Learned estimates of DFT results for possibly hypothetical materials:

- amorphous 44.9La$_{2}$O$_{3}$-24.6Al$_{2}$O$_{3}$-30.5TiO$_{2}$ (mol%): ML-r2SCAN with HSE06's shift (remark: a learned potential made the glass; this method failed a lab check) predicted E$_{g}$ (Tauc) 4.8 eV
- amorphous 56La$_{2}$O$_{3}$-44K$_{2}$O (mol%): ML-r2SCAN with HSE06's shift (remark: a learned potential made the glass; this method failed a lab check) predicted E$_{g}$ (Tauc) 4.1 eV
- amorphous 51.9SiO$_{2}$-25.2K$_{2}$O-23Al$_{2}$O$_{3}$ (mol%): ML-r2SCAN with HSE06's shift (remark: a learned potential made the glass; this method failed a lab check) predicted E$_{g}$ (Tauc) 5.7 eV
- amorphous 79.6WO$_{3}$·15.7SiO$_{2}$·4.7La$_{2}$O$_{3}$: ML-r2SCAN with HSE06's shift (remark: a learned potential made the glass; this method failed a lab check) predicted E$_{g}$ (Tauc) 4.2 eV